Values estimated by a neural network for materials that may not exist (not calculations):

ML-r²SCAN run on SrAl2GeO6 [P312] finished: ΔHf = -2.9 eV per atom
ML-r2SCAN+rVV10 run on C₁₂H₁₀BiBr₃N₂ [P-1] finished: ΔHf = -0.1 eV per atom
ML-r²SCAN run on Sn₄As₂Se [P6₂22] finished: ΔHf = -0.1 eV per atom
ML-r²SCAN run on Y₅SrCu₆ [Immm] finished: ΔHf = -0.2 eV per atom